# Estimates from a network trained on simulations for materials that may not exist (not first-principles results)

According to ML-r2SCAN, CdFeSiAg2S5 (I-42m) (at 300 K) has an isotopically pure lattice thermal conductivity of 1.12 W/(m K). At the ML-r2SCAN level, intermetallic BaAuIn$_3$ (I4mm) shows a shear modulus of 23.4 GPa. At the ML-r2SCAN level, PtTa in contact with amorphous SiO$_2$ (remark: a learned potential made the glass) shows a unrelaxed work of separation of 1.35 J/m². At the ML-r²SCAN+rVV10 level, amorphous Si70Ca23Ti7 oxide (remark: a learned potential made the glass) shows a Young's modulus of 66 GPa. At the ML-HSE06 level, ReSiB3As4 (P3m1) shows a predicted band gap of 0.87 eV. According to ML-r2SCAN, Mo3Ga on ZnO(000-1) has an interface energy of 0.73 J/m². At the ML-r2SCAN level, Ta$_3$GaC (tantalum gallium carbide) (Pm$\bar{3}$m) shows a plasma frequency of 4.06 eV. At the ML-r2SCAN level, the (010) facet of NiPd$_3$Si$_7$Tc$_3$ (P2/c) shows a work function of 4.77 eV.